Learned estimates of DFT results (not calculations).

ML-r²SCAN+rVV10 run on rhombohedral TlBiSSe (R-3m) finished: G-modulus = 22.8 GPa